# Machine-learning estimates for known or invented materials

With ML-r²SCAN, we obtain for F₄S₂SrY₂ (I4/mmm, #139) (T = 300 K) a lattice thermal conductivity of 4.2 W/(m K).
With ML-r²SCAN+U, we obtain for Hf₂NiO₆Sr (C2/c, #15) (T = 300 K) a lattice thermal conductivity of 3.53 W/(m K).